Surrogate-model predictions for known or invented materials (not simulated directly):

Ba₂Sr₄CaZnO₁₀ (I4/mcm, No. 140) by ML-HSE -> electronic permittivity 3.58
V₂B₃/InP(001) interface by ML-r2SCAN with HSE06 band edges (remark: this method failed a lab check) -> electron barrier 0.36 eV